Estimated by a model fitted to DFT

Ta2Si(211) [I4/mcm] on top of HfTe5(010) [Cmcm] was studied in ML-predicted r²SCAN+rVV10, where its work of separation (WoS) equals 1.22 J/m^2.

Within ML-predicted r²SCAN+rVV10, Im-3m Nb(110) on Fd-3m LiGa(110) is found to have a work of separation (WoS) of 2.59 J/m^2.

Within ML-predicted r²SCAN+rVV10, I4/mmm Mn2Au(110) on Pm-3m SrHg(111) is found to have a work of separation (WoS) of 1.6 J/m^2.

Ta3Al2C(100) [P4_132] on top of CaTe(100) [Fm-3m] was studied in ML-predicted r²SCAN+rVV10 (remark: this method failed a lab check: work of separation), where its work of separation (WoS) equals 1.19 J/m^2.